formula, symmetry, method, spin-splitting energy ΔE (CB) [meV]
monoclinic barium thorium sulfide (BaTh2S5), "P21/c, No. 14", ML-r²SCAN+SOC, 0.0